# Values estimated by a neural network for real and hypothetical materials (not simulated directly)

Task: estimate the ML-HSE result for Ho$_{2}$HgTe$_{4}$ (space group C2/m).
Answer: electronic permittivity 9

Task: estimate the ML-r²SCAN result for Zn$_{7}$Ga$_{16}$SnGe$_{8}$N$_{32}$ (space group I$\bar{4}$2m).
Answer: electronic permittivity by r2SCAN 6.4

Task: estimate the ML-HSE result for SrZn(TeO$_{3}$)$_{2}$ (space group P2$_{1}$/c).
Answer: electronic permittivity 3.3

Q: What does ML-r2SCAN+U give for triclinic Ba4Ge2O10PrRb (space group P-1)?
A: The electronic permittivity is 3.5.

Q: What does ML-r²SCAN give for KAgS (space group Pnma)?
A: The electronic permittivity by r2SCAN is 3.8.

Task: estimate the ML-HSE result for Ba$_{2}$ZrSnO$_{6}$ (space group R$\bar{3}$c).
Answer: electronic permittivity 4.1

Task: estimate the ML-r2SCANh result for YGaO3 (space group R-3c).
Answer: electronic permittivity 4.0

Q: What does ML-r²SCAN give for LiAlO$_{2}$ (space group Pnma)?
A: The electronic permittivity is 2.9.

Task: estimate the ML-r2SCAN and r2SCAN+rVV10 result for Tl$_{2}$Ge$_{2}$S$_{5}$ (space group C2/c).
Answer: electronic permittivity 6.1

Q: What does ML-r²SCAN give for CsLu2CuS4 (space group Cmcm)?
A: The electronic permittivity by r2SCAN is 5.9.

Task: estimate the ML-r²SCAN result for YNbO$_{4}$ (space group C2/m).
Answer: electronic permittivity 4.0

Q: What does ML-HSE give for ZnGa$_{2}$S$_{4}$ (space group C2/c)?
A: The electronic permittivity is 5.3.